These calculated values have been blurred a little, so none is exact

Formula & Symmetry & System & Theory & Remark & Result \\
\hline
β-silicon nitride & - & C–Mg complex (CN–MgSi) & approximate hybrid DFT (HSE06) & C_N–Mg_Si can rearrange into a lower defect & transition level below conduction band (+1/0) 5.47 eV \\
hexagonal lanthanum oxide & P$\bar{3}$m1 & F–N complex (FO–NO) & approximate hybrid DFT (HSE06) & the host may rearrange around F_O–N_O(+5); F_O–N_O(+5) may not be converged; F_O–N_O(+3) has rearranged away from the named sites; the host may rearrange around F_O–N_O(+3) & transition level above valence band (+5/+3) 1.39 eV \\
wurtzite AlN & P63mc & Mg on Al's site next to Zr on Al's site & approximate hybrid DFT (HSE06) & - & binding energy (positive if they attract) (Fermi level at the valence band's top) -0.03 eV \\
gallium arsenide & - & As–As complex (AsGa–AsGa) & approximate hybrid DFT (HSE06) & - & transition level above valence band (+3/+2) -0.38 eV \\
monoclinic zirconia & P2$_{1}$/c & Al–N complex (AlZr–NO) & approximate hybrid DFT (HSE06) & the host may rearrange around Al_Zr–N_O(0) & binding energy (positive if they attract) (between neutral defects) 1.84 eV \\
o-hafnium oxide & Pca2$_{1}$ & Ta–Y complex (TaHf–YHf) & approximate hybrid DFT (HSE06) & - & transition level above valence band (+1/0) 0.19 eV \\
rutile titanium dioxide & P4$_{2}$/mnm & F–vacancy complex (FO–VO) & approximate hybrid DFT (HSE06) & sensitive to the host's soft mode; F_O–v_O(+3) may not be converged & transition level above valence band (+3/+1) 3.35 eV \\
α-alumina & R$\bar{3}$c & Hf–Zn complex (HfAl–ZnAl) & approximate hybrid DFT (HSE06) & - & transition level above valence band (+2/+1) 0.32 eV \\
wurtzite GaN & P63mc & Ca on Ga's site next to P on N's site & approximate hybrid DFT (HSE06) & Ca_Ga–P_N can rearrange into a lower defect & transition level above valence band (+1/0) 0.77 eV \\
silicon & - & Ga–Te complex (GaSi–TeSi) & approximate hybrid DFT (HSE06) & - & transition level above valence band (+1/0) 0.83 eV \\
2H-molybdenum disulfide & P6$_{3}$/mmc & C on the S site (CS) & approximate hybrid DFT (HSE06) & - & transition level above valence band (-1/-2) 1.93 eV \\
HfZrO4 & Pc & C on O's site next to C on O's site, an ordered alloy & approximate hybrid DFT (HSE06) & the host may rearrange around C_O–C_O(+8); C_O–C_O(+8) may not be converged; the host may rearrange around C_O(+4); a level of C_O–C_O may be missing & binding energy (positive if they attract) (C_O(+4) + C_O(+4) → C_O–C_O(+8)) -0.95 eV \\
rhombohedral LaAlO3 & R-3c & Sr on La's site next to Sr on La's site & approximate hybrid DFT (HSE06) & - & binding energy (positive if they attract) (between neutral defects) 0.11 eV \\
quartz-type germanium dioxide & - & F–vacancy complex (FO–VGe) & approximate hybrid DFT (HSE06) & F_O–v_Ge(-3) may not be converged; F_O–v_Ge can rearrange into a lower defect; v_Ge can rearrange into a lower defect & binding energy (positive if they attract) (F_O(-1) + v_Ge(-2) → F_O–v_Ge(-3)) 3.75 eV \\
indium phosphide & - & Mg–Sn complex (MgIn–SnIn) & approximate hybrid DFT (HSE06) & - & binding energy (positive if they attract) (Fermi level at the valence band's top) 0.2 eV \\
zinc-blende boron nitride & - & diffusion of interstitial Ta, q = +2, unpaired electrons: 1 & approximate DFT (r2SCAN) & - & migration barrier (in all three dimensions) 2.24 eV \\
zinc-blende ZnS & - & diffusion of interstitial vanadium, q = +2, unpaired electrons: 3 & approximate hybrid DFT (HSE06) & By the program's test, r2SCAN's top is a crossing of two electronic states, and not a smooth saddle & migration barrier (in all three dimensions) 1.87 eV \\
4H-silicon carbide & - & N–vacancy complex (NC–VSi) & approximate hybrid DFT (HSE06) & N_C–v_Si can rearrange into a lower defect; v_Si can rearrange into a lower defect & binding energy (positive if they attract) (N_C(+1) + v_Si(-3) → N_C–v_Si(-2)) 2.99 eV \\
zinc-blende SiGe & F$\bar{4}$3m & As–Sn complex (AsSi–SnGe), compositionally ordered alloy & approximate hybrid DFT (HSE06) & As_Si–Sn_Ge(+1) can rearrange into a lower defect; Sn_Ge(0) can rearrange into a lower defect & binding energy (positive if they attract) (Fermi level at mid-gap) -0.17 eV \\
cuprite (cuprous oxide) & - & N–N complex (NO–NO) & approximate hybrid DFT (HSE06) & - & transition level above valence band (-1/-2) 1.44 eV \\
orthorhombic disilicon dinitride oxide & - & diffusion of interstitial Al, q = +3 & approximate DFT (r2SCAN) & - & migration barrier (along [0 0 1]) 0.85 eV \\
diamond (carbon) & - & Sn–C complex (Sn$_\text{C}$–C$_\text{i}$) & approximate hybrid DFT (HSE06) & Sn_C–C_i(0) may not be converged & binding energy (positive if they attract) (between neutral defects) 2.37 eV \\
WS2 & P63/mmc & Zn migration by the interstitial mechanism, bulk 2H, charge +2 & approximate DFT (r2SCAN) & - & migration barrier (within the (0 0 1) plane) 0.6 eV \\
zinc oxide & - & Na–vacancy complex (NaZn–VZn) & approximate hybrid DFT (HSE06) & - & transition level above valence band (-2/-3) 1.69 eV \\